Estimates, from a fitted model

# ML-estimated ion-clamped dielectric constant; ML-estimated ε_0; ML-estimated formation energy [eV/atom]; ML-estimated volume per atom [Å³]; ML-estimated linear thermal expansion coefficient [ppm/K]
I3N, 7.1 6.6 0.35 37 40
Sr5Cl2O4, 3.2 11 -3.08 20 17
WCl2O6, 3.4 7.8 -0.52 16.2 38
CaP2O3(AsO4)2, 2.9 8 -2.23 12.1 7.9
Cu2Ge2S6, 6.7 9 -0.41 21 11
Ba2Mg1.7Co0.3Fe12O22, 4.8 15 -2.01 12.4 9
InAs0.1P0.9O4 (I4_1/amd, no. 141), 3.0 9 -2.29 11.8 7.0
Al0.03Ga0.97Sb, 14 16 -0.22 29 6.4
Er2Al2TeO8, 3.7 12 -3.14 12.3 7.7
Ho0.05Gd0.95F3, 2.5 10 -4.37 12.8 14
Al0.6In0.4N, 4.9 10 -0.98 12.2 4.4
Bi2Se2.76S0.24, 20 90 -0.29 28 16
CCl2, 3.0 3.5 -0.19 23 36
RbTlV2O6, 3.6 13 -2.19 17.7 18
Al0.92In0.08N, 4.3 10 -1.50 10.8 4.2
ErCuO3, 6.2 14 -2.35 11.8 9
Rb2CaF4, 2.0 6.6 -3.49 19.6 24
Li0.2Na0.8Br, 2.7 7.3 -1.86 26 44
KBeF3, 1.8 5.4 -3.42 14.2 29
BI2.9Br0.1, 4.3 4.6 -0.12 39 31
CoCl, 4.5 6.9 -0.71 18.7 23
K4Re6Se13, 8 12 -0.63 25 22
Cs4Se3Pb, 4.1 9 -1.16 43 30
Sr4GaAgSe6, 5.7 12 -1.66 27 14